Estimated by a model fitted to DFT

| Crystal | Symmetry | Case | Functional | Remark | Result |
|---|---|---|---|---|---|
| 4H-SiC | P63mc | nearest-neighbor pair of an extra, interstitial H atom and interstitial Cu | ML-estimated HSE06 | shallow levels aren't counted | transition level below conduction band (+2/0) 2 eV |
| monoclinic HfO2 | - | B on Hf's site next to interstitial Be | ML-estimated HSE06 | shallow levels aren't counted | ε(-2/-3) above the valence band maximum 5.43 eV |